This document contains no calculations or measurements, only machine-learned estimates of what each named method would give. Some random noise has been added.

What does ML-r2SCAN give for the solute segregation energy (energy with the dopant at its preferred interface site less that with it in the semiconductor) of an interstitial W atom at the interface that Si(001) forms with WNi4 (remark: an idealized interface)? -2.35 eV.
For Sn(100)/MoO2(-101) (tugarinovite structure) with 4.6e14 atoms/cm² of N between film and substrate (remark: this method has passed no lab check, and failed one on pairs that react), ML-r2SCAN+rVV10 gives the relaxed interfacial work of separation as 0.2 J/m².
Next is the Ag(001)/anti-rutile-type Ti2N(101) boundary decorated with 4.7e14 atoms/cm² of N (remark: not checked against measurements), where ML-r2SCAN puts the relaxed work of separation at about 1.6 J/m2.
The table lists the ML-HSE06 defect-pair binding energy for the 1NN complex of Co at a site normally held by Ga with Bi substituting for Ga in GaSb (remark: all defects neutral) as 1.01 eV.
In the case of interstitial Ru at the buried interface of NbGe2 (CrSi2 type)-covered Si(110) (remark: an idealized interface), the segregation energy (final minus initial energy as the dopant leaves the semiconductor interior for the best interface site) from ML-r2SCAN is -2.5 eV.
For one Ni atom in place of a host Ge atom in the first coordination shell of an interstitial C atom in SiGe, ordered as zinc blende (the real alloy is random), the ML-HSE06 binding energy (drop in energy from two distant neutral defects to one neutral pair) is 2.4 eV.
Based on ML-r2SCAN, the interfacial work of separation for the Cu(111)/B-ended aluminium diboride-type NbB2(0001) stack with 1/3 ML of C between the layers (remark: not checked against measurements) is estimated at 2.3 J/m2.
Note on Ni(111) on X2 oxyorthosilicate-type Y2SiO5(-111) with 5.3 atoms/nm² of Cl where the two meet (remark: not checked against measurements): work of separation (relaxed, with the impurity staying on whichever surface gives the lower energy) with ML-r2SCAN is 0.13 J/m².
Property: work of adhesion (energy per area to part the interface into relaxed surfaces, leaving the impurity where the energy is lower); system: the interface between Au(001) and rhombohedral MoB2-type MoB2(10-14) containing S at an areal density of 8.6 nm^-2 (remark: this method has passed no lab check, and failed one on pairs that react); ML-r2SCAN+rVV10 value: about 0.4 J/m2.
Using ML-HSE06, we find that the pairwise binding energy for the 1NN complex of Br substituting for N with substitutional vanadium on the Ga site in wurtzite GaN (remark: all defects neutral) is about 0.8 eV.
ML-r2SCAN | a single vanadium interstitial at the interface that Si(001) forms with Mo (remark: an idealized interface) | dopant segregation energy (best interface site relative to the semiconductor interior, negative if the interface is preferred) | -2.06 eV
Within ML-r2SCAN, the energy of segregation (dopant at the optimal interface site minus dopant in the semiconductor) for In at a site normally held by Si at the interface that SiGe(001) forms with Tm (hcp) (remark: an idealized interface) comes to -1.1 eV.
Using ML-HSE06, we find that the defect-pair binding energy for the nearest-neighbour pair of one S atom in an interstitial position and substitutional Br in germanium (remark: all defects neutral) is 2.06 eV.
For Sc2O3(110) (bixbyite structure) coated with Ta(110), with 10.3 C atoms per square nanometre at the boundary (remark: this method failed a lab check: a work of adhesion's change between two substrates), the ML-r2SCAN+rVV10 work of separation (relaxed, with the impurity staying on whichever surface gives the lower energy) is 1.1 J/m2.
Q: What is the ML-HSE06 binding energy (drop in energy from two distant neutral defects to one neutral pair) for a complex of the H_As substitutional defect and a single Na atom replacing Ga at nearest-neighbour separation in InGaAs2? A: 1.90 eV.
Property: segregation energy; system: one Ru atom in an interstitial position at the boundary between Si(111) and a film of Mo3Ge (remark: an idealized interface); ML-r2SCAN value: -2.4 eV.
For a system consisting of an extra Zn atom between lattice sites next to O at a site normally held by Ge in SiGe, ordered as zinc blende (the real alloy is random), the ML-HSE06 binding energy (separated minus paired, all defects neutral) is about 3.14 eV.
In ML-HSE06, the pair binding energy (neutral charge states, negative if unbound) associated with the 1NN complex of Y at a site normally held by Al with an extra Na atom between lattice sites in wurtzite AlN is 0.6 eV.
